Estimates, from a fitted model

For each compound: ML-estimated bulk modulus [GPa]; ML-estimated formation enthalpy [eV atom⁻¹]
Cu0.55Co2.45O4 (space group Fd-3m) 200, -1.2
YbO2 180, -3.2
VCu3Si3Co3 (space group Fm-3m) 180, -0.32
LiSmTe2 33, -1.5
Li2.82N0.18Ge 38, -0.37
CeC 90, -0.47
PtN1.98O0.02 350, 0.30
CaCo2PAsO8 90, -2.2